Estimates, from a fitted model

entry: KGaSi<sub>3</sub>O<sub>8</sub> | ML-estimated thermal conductivity | 2.64 W/m·K

entry: Fe<sub>0.55</sub>Cu<sub>0.45</sub>B<sub>2</sub>O<sub>4</sub> [Fd-3m] | ML-estimated bulk modulus B | 219 GPa